Estimates for ideal, clean interfaces

Q: What does estimated r²SCAN+rVV10 give for P63/mmc Na3As(0001) on F-43m LiAlSi(100)?
A: The work of separation per unit area is 1.3 J m⁻².

Q: What does estimated r²SCAN+rVV10 give for P4/nmm HfSiS(001) on Pm-3m CoGa(110)?
A: The work of separation per unit area is 0.9 J m⁻².

Q: What does estimated r²SCAN+rVV10 give for P-6m2 WN(10-10) on Fm-3m La(111)?
A: The work of separation per unit area is 3 J m⁻².

Task: estimate the estimated r²SCAN+rVV10 result for a cubic TmAu(111)/hexagonal BaAgP(0001) stack (remark: this method failed a lab check: work of separation).
Answer: work of separation per unit area 1.4 J m⁻²

Q: What does estimated r²SCAN+rVV10 give for a tetragonal Pd₄S(100)/trigonal GeO₂(101̄0) stack (remark: this method failed a lab check: work of separation)?
A: The work of separation per unit area is 2.5 J m⁻².

Task: estimate the estimated r²SCAN+rVV10 result for Pm-3m AuZn(111) on R-3 CaPdF6(01-12) (remark: this method failed a lab check: work of separation).
Answer: work of separation per unit area 2.8 J m⁻²

Q: What does estimated r²SCAN+rVV10 give for a cubic Au(111)/orthorhombic SrY₂O₄(100) stack (remark: this method failed a lab check: work of separation)?
A: The work of separation per unit area is 0.8 J m⁻².

Task: estimate the estimated r²SCAN+rVV10 result for a cubic Co₂MnSi(111)/hexagonal Ti₃SiC₂(0001) stack.
Answer: work of separation per unit area 5 J m⁻²

Task: estimate the estimated r²SCAN+rVV10 result for a cubic Fe₃Al(110)/triclinic Ca₂V₂O₇(001) stack (remark: this method failed a lab check: work of separation).
Answer: work of separation per unit area 1.8 J m⁻²

Q: What does estimated r²SCAN+rVV10 give for a hexagonal Re(101̄1)/cubic AlAs(110) stack (remark: this method failed a lab check: work of separation)?
A: The work of separation per unit area is 3 J m⁻².

Task: estimate the estimated r²SCAN+rVV10 result for an orthorhombic SrSn(111)/trigonal CaZn₂As₂(101̄1) stack (remark: this method failed a lab check: work of separation).
Answer: work of separation per unit area 0.7 J m⁻²

Q: What does estimated r²SCAN+rVV10 give for a cubic ZrW₂(111)/cubic YPtSb(110) stack (remark: this method failed a lab check: work of separation)?
A: The work of separation per unit area is 3.1 J m⁻².

Task: estimate the estimated r²SCAN+rVV10 result for a cubic LiZn(110)/cubic YPd₃(100) stack.
Answer: work of separation per unit area 3.2 J m⁻²

Q: What does estimated r²SCAN+rVV10 give for a cubic HfIr₃(100)/monoclinic Pt₃Si(110) stack?
A: The work of separation per unit area is 4.9 J m⁻².

Task: estimate the estimated r²SCAN+rVV10 result for a tetragonal ZnSnP₂(110)/monoclinic Ca₃WO₆(010) stack.
Answer: work of separation per unit area 1.2 J m⁻²

Q: What does estimated r²SCAN+rVV10 give for a cubic Pt(111)/hexagonal LiO(0001) stack (remark: this method failed a lab check: work of separation)?
A: The work of separation per unit area is 1.2 J m⁻².